largely disordered Pb₃Zr on top of Al₂O₃ / ML-DFT (r2SCAN) (remark: a learned potential made the glass; this method failed a lab check) / effective work function: 3.92 eV
GaZn₂Ti(1 0 0) (P4/mmm) / ML-DFT (r2SCAN) / work function: 4.19 eV
Al₀.₀₆₂₅Ga₀.₉₃₇₅As/Hg₀.₅Zn₀.₅S₀.₆₂₅Se₀.₃₇₅ heterojunction on GaAs(001) / ML-HSE06 with spin–orbit coupling (remark: this method failed a lab check) / electron barrier from the first layer into the second: -0.84 eV
Fm-3m Ni(100) on P63/mmc Ru(0001) / ML-r2SCAN+rVV10 (remark: this method failed a lab check) / work of separation: 5.38 J/m²
Ca₅Y₅Mg₁₂Sb₈Pd₁₀ (P2₁/m) / ML-DFT (r2SCAN) / plasma frequency: 2.19 eV
Rb2Cr2O7 (P21/c), (001) surface, from the bulk band edges / ML-hybrid DFT (HSE06) / ionization potential: 8.00 eV
MgGe₃(1 0 3) (P4/mmm) / ML-DFT (r2SCAN) / work function: 4.11 eV
Hf₂LaN₃(112̄0) (P3̄m1) / ML-RPBE / adsorption energy of H by RPBE: -0.57 eV
SrHfO3/AgNbO3 on BaSnO3(001) / an ML model of a dielectric-dependent hybrid with spin–orbit coupling (remark: this method failed a lab check) / hole barrier from the first layer into the second: -1.18 eV
Zn₀.₆₈₇₅Mg₀.₃₁₂₅Se₀.₈₁₂₅Te₀.₁₈₇₅/Zn₀.₈₁₂₅Mg₀.₁₈₇₅S₀.₃₇₅Te₀.₆₂₅ heterojunction on GaSb(001) / ML-HSE06 with spin–orbit coupling (remark: this method failed a lab check) / hole barrier from the first layer into the second: -0.35 eV
CaNb2O6 (C2221), Ca migration by the vacancy mechanism, charge: 2, path: the easiest / ML-r2SCAN on a learned potential's paths / migration barrier: 2.04 eV
amorphous Al0.8Ta0.2O1.46N0.16 on monolayer MoSe2 / ML-r2SCAN with hybrid band edges (remark: a learned potential made the glass; this method failed a lab check) / electron barrier: 1.47 eV
GaZnBa (C2/m) / ML-DFT (r2SCAN) / shear modulus: 16.2 GPa
bilayer La₃Te₄ / ML-r2SCAN+rVV10 (remark: this method failed a lab check) / work of separation: 0.288 J/m²
Y₄CTe (P2/m), interchange of one C atom and one Te atom, charge: 0 / ML-DFT (r2SCAN) / energy to exchange two nearby atoms: 1.65 eV
Sc8Al2In4Sn (Pmma) / ML-DFT (r2SCAN) / shear modulus: 43.2 GPa